Estimates, from a fitted model

For each compound: ML-estimated elastic constant C11 [GPa]; ML-estimated volume per atom V₀ [Å³]; ML-estimated bulk modulus B [GPa]; ML-estimated Debye temperature [K]; ML-estimated melting point [K]
Mn2.43Fe0.47Ca0.12Al1.24Ga0.74Si3O12: 270 10.29 168 661 1606
Ta0.9W0.1: 290 17.85 207 267 3070
Co0.54Pt1.46: 310 14.05 249 283 1742
SrBa(SiO3)2: 140 14.70 77 414 1804
Al23Fe23Ni54: 180 11.94 154 409 1498
CuPdO3: 260 10.63 137 373 1136
Li0.7S0.3: 69 15.41 38.8 579 1573
Ia-3d Ba0.1128Sr0.0072Mn2.43Ga1.98Fe0.47Si3O12: 280 10.31 169 616 1634
Bi0.94As0.06: 67 34.0 35.4 122 539
GePd3: 230 14.40 176 297 1407
Pm-3m YCo: 120 19.74 80 303 1397
TlCd0.9Mn0.1F3: 100 16.68 58 223 948
ErTi: 100 23.6 62 231 1592
Im-3m NbTiMo: 260 16.83 174 335 2193
HfTa6In: 290 18.86 179 226 2303
K2PdBr6: 22 30.1 16.2 142 686